To the reader: each result here is what a machine-learned model estimates the named functional would give, not a calculation or measurement. Some random noise has been added.

The binding energy (isolated defects minus complex) for neutral pair from neutral constituents obtained with estimated HSE for the Al interstitial next to substitutional Ti in cubic diamond (carbon) is 3.5 eV.
According to estimated r²SCAN, the interfacial segregation energy (energy at the preferred interface site, taking the semiconductor interior as zero) for the CoSi (FeSi type)/SiGe (110) heterointerface hosting a single P atom replacing Si (remark: an idealized interface) equals about -1.2 eV.
We consider F-site Si neighboring an Au interstitial defect in fluorite CaF2, for which the estimated HSE binding energy (positive if they attract) (between neutral defects) is 2.1 eV.
If estimated HSE is used for a substitutional chromium impurity at the silicon site neighboring a substitutional aluminum impurity at the silicon site in zincblende Si0.5Ge0.5 (compositionally ordered alloy), the resulting pairing energy (neutral pair from neutral constituents, energy cost of separating the pair) is about 0.31 eV.
Question: For an extra Ni atom between lattice sites trapped by the vacancy-centred B2V cluster in silicon-I, what is the trap binding energy (last interstitial only, all species neutral, positive if trapped) in estimated HSE? Answer: 2.8 eV.
Checked the estimated HSE association energy (neutral defects, positive means attraction) for substitutional Be adjacent to substitutional vanadium in α-Ge and got 0.7 eV.
Evaluating the pair binding energy for neutral pair from neutral constituents (energy released on pairing) for a defect pair of O in an interstitial position and substitutional Ni (O_i–Ni_Si) in Si with estimated HSE gives about 0.0 eV.
The estimated r²SCAN+rVV10 value of the impurity-modified work of separation for Pb (111) on V-terminated V$_{2}$AlC (0001) with H at 1.11 monolayer coverage trapped beneath the film (remark: this method has passed no lab check, and failed one on pairs that react) is 0.94 J m⁻².
In the estimated HSE description of an interstitial Fe atom bound to the vacancy-dopant cluster MgV in diamond-cubic Ge (Fd-3m), the interstitial trapping energy (energy before capture minus energy after, neutral charge states throughout) is about 2.50 eV.
In estimated HSE, the association energy for neutral pair from neutral constituents (positive means attraction) associated with the vacancy–Co complex (Va_{S}–Co_{W}) in 2H-WS₂ (P6₃/mmc) is about 1.41 eV.
